{"compound": "LaAu4Cr6", "space_group": "P-6m2", "system": "(11-20) surface", "method": "ML-r²SCAN", "vacuum work function [eV]": 4.00}
{"compound": "Cmcm NbB(010) on F-43m BeS(110)", "method": "ML-r2SCAN+rVV10 with HSE06 band edges", "remark": "this method failed a lab check", "Φ_Bn [eV]": 1.56}
{"compound": "Tc3Si on amorphous SiO2", "method": "ML-r²SCAN", "remark": "a learned potential made the glass", "unrelaxed work of adhesion [J m⁻²]": 0.84}
{"compound": "Sr0.5Ca0.5Zr0.75Hf0.25O3/K0.5Na0.5SbO3 on PbSnO3(001)", "method": "an ML model of a dielectric-dependent hybrid + spin-orbit coupling", "remark": "this method failed a lab check", "hole barrier from Sr₀.₅Ca₀.₅Zr₀.₇₅Hf₀.₂₅O₃ into K₀.₅Na₀.₅SbO₃ [eV]": -0.10}
{"compound": "interface of InP₀.₆₂₅As₀.₃₇₅ with In₀.₁₂₅Al₀.₆₈₇₅Ga₀.₁₈₇₅As₀.₆₈₇₅Sb₀.₃₁₂₅ (substrate: In₀.₁₂₅Al₀.₈₇₅Sb(001))", "method": "ML-HSE06 + spin-orbit coupling", "remark": "this method failed a lab check", "electron barrier from InAs₀.₃₇₅P₀.₆₂₅ into In₀.₁₂₅Al₀.₆₈₇₅Ga₀.₁₈₇₅As₀.₆₈₇₅Sb₀.₃₁₂₅ [eV]": 0.65}
{"compound": "Rh₃Zn₇", "space_group": "C2/m", "system": "rhodium vacancy (Vac_Rh) diffusion, path: the easiest", "method": "ML-r2SCAN on a learned potential's paths", "migration barrier E_m [eV]": 1.80}
{"compound": "scheelite-type yttrium phosphate", "system": "interstitial oxygen", "method": "ML-r2SCAN with HSE06 band edges", "remark": "further charges may be stable", "trap level E_t − E_v (0/−) [eV]": 3.52}
{"compound": "orthorhombic europium(III) fluoride", "method": "ML-r2SCAN+rVV10", "lattice contribution to the thermal conductivity at 300 K (directional average, single isotope per element, r2SCAN + BTE) [W m-1 K-1]": 3.7}
{"compound": "titanium disilicide (001) (Fddd) on top of BiAlO₃(112̄0) (R3c)", "method": "ML-r2SCAN+rVV10 with HSE06 band edges", "remark": "this method failed a lab check", "Φ_Bn [eV]": 0.82}
{"compound": "amorphous Si93Y7 oxide", "method": "ML-r²SCAN", "remark": "a learned potential made the glass", "energy of formation [eV atom⁻¹]": -2.97}
{"compound": "Ca₂Au₂Ga", "space_group": "C2/c", "method": "ML-r²SCAN", "G [GPa]": 23.1}
{"compound": "Cs₂KUCl₆", "space_group": "Fm3̄m", "method": "ML-r2SCAN+U+rVV10", "remark": "without LO-TO splitting", "ω_max(Γ) [cm⁻¹]": 269}